# Surrogate-model predictions for materials that may not exist (not first-principles results)

Task: estimate the ML-r²SCAN result for K3(CO3)2 in Pnnm.
Answer: plasma frequency 0.57 eV

Q: What does ML-r2SCAN+rVV10 give for melt-quenched amorphous Ag–Te–Se–S (26 at.% Ag, 18 at.% Te, 52 at.% Se and 4 at.% S) (remark: a learned potential made the glass)?
A: The Young's modulus is 27.7 GPa.

Q: What does ML-HSE give for CuMnBr4 in I-4?
A: The predicted band gap is 1.50 eV.

Task: estimate the ML-r²SCAN result for Sr2(OH)2ICl in Cm.
Answer: hole mass 1.65 m_e

Q: What does ML-r²SCAN give for the V3B2–GaSb(001) interface?
A: The interface energy is 1.62 J/m².

Task: estimate the ML-r²SCAN result for crystalline Ti3Mo on amorphous HfO2 with 2 O/nm² between them (remark: a learned potential made the glass).
Answer: unrelaxed work of separation 3.90 J/m²

Q: What does ML-r²SCAN give for the (102) surface of LuCo10B16W3 in P4/mmm?
A: The adsorption energy of F by r2SCAN is -1.64 eV.

Q: What does ML-r2SCAN+U give for HfZr2Zn4Cu2F18 in Immm?
A: The energy of formation is -3.03 eV/atom.

Q: What does ML-r2SCAN+rVV10 give for melt-quenched amorphous Si0.269C0.731:H (7 at.% H, density 2.506 g/cm³) (remark: a learned potential made the glass)?
A: The Young's modulus is 223 GPa.

Q: What does ML-r²SCAN give for amorphous Ti90Al10 oxide (remark: a learned potential made the glass)?
A: The static dielectric constant is 28.8.

Task: estimate the ML-r²SCAN result for a (010)-oriented ZnFe3Ni5Pd12Pt surface in Cmmm.
Answer: work function 4.69 eV

Task: estimate the ML-HSE result for melt-quenched amorphous Al-Ga-Ta-O-N (cation ratio Al:Ga:Ta = 58:36:6, N/(N+O) = 0.3) (remark: a learned potential made the glass).
Answer: predicted gap with tail states 3.70 eV

Q: What does ML-r²SCAN give for the RuSb–AlGaSb2(001) interface?
A: The interface energy is 0.50 J/m².

Task: estimate the ML-r²SCAN result for Hg8Zn7PtO16 in C2/m.
Answer: shear modulus 21.6 GPa

Q: What does ML-r2SCAN+rVV10 with HSE06 band edges give for Fdd2 Au2O3(010) on P21/c Ba2Bi2O5(100)?
A: The valence offset (film less substrate) is -0.31 eV.

Task: estimate the ML-r²SCAN result for Sm3Lu6ICl2O12 in R3m (at 300 K).
Answer: isotopically pure lattice thermal conductivity 4.7 W/(m K)

Task: estimate the ML-r²SCAN result for Th8Ni15B6 in Fm-3m.
Answer: energy of formation -0.47 eV/atom

Q: What does ML-r²SCAN give for La4VCu in C2/c?
A: The plasma frequency is 1.94 eV.

Task: estimate the ML-r²SCAN result for ZnSiN2 in Pna21.
Answer: mean linear thermal expansion at 300 K 3.9 ppm/K

Q: What does an ML model of a dielectric-dependent hybrid+SOC give for the KNb0.75Ta0.25O3–KNbO3 heterointerface, (001) orientation, at the in-plane lattice constant of AgNbO3 (remark: this method failed a lab check)?
A: The electron barrier from the first layer into the second is -0.09 eV.

Task: estimate the ML-r²SCAN result for a-Fe–Y–P (67 at.% Fe, 17 at.% Y and 16 at.% P) (remark: a learned potential made the glass).
Answer: formation energy -0.21 eV/atom

Task: estimate the ML-r²SCAN result for Cu3ZnGa in Cmcm.
Answer: predicted band gap 0.00 eV

Task: estimate the ML-r2SCAN+rVV10 with HSE06 band edges result for a film of XeF3(010) on trigonal SiO2(01-11).
Answer: valence offset (film less substrate) 0.42 eV

Task: estimate the ML-r²SCAN result for CoGa on InGaAs2(110).
Answer: interface energy 0.90 J/m²